{"compound": "trigonal calcium palladium antimonide CaPd6Sb4", "space_group": "P-3", "method": "ML-r²SCAN", "plasma frequency [eV]": 3.35}
{"compound": "CrV4Se8", "space_group": "F-43m", "method": "ML-r²SCAN", "plasma frequency [eV]": 1.01}